# Output of a DFT surrogate for real and hypothetical materials (not first-principles results)

NbFe6Pt2 in C2/m was studied in ML-r2SCAN, where its unscreened plasma energy of free electrons equals 4.09 eV.